* orthorhombic La2Zn2Au intermetallic (Amm2): ML-r2SCAN plasma energy ħω_p 3.19 eV
* a-B6Co75Fe19: ML-r2SCAN (remark: a learned potential made the glass) ΔEf 0.07 eV atom⁻¹